# Neural-network predictions (not calculations)

- amorphous SiO2/HfO2 with an oxide layer of 50% Ba and 50% Rb: ML-DFT (r2SCAN) (remark: a learned potential made the glass; this method failed a lab check; the HfO2 is largely crystalline) ΔV_T -1.798 V
- a-SiO2/a-HfO2 heterostructure with a ternary oxide interlayer of 50 cation% La and 50 cation% Na: ML-DFT (r2SCAN) (remark: a learned potential made the glass; this method failed a lab check; the HfO2 is largely crystalline) ΔV_T -1.200 V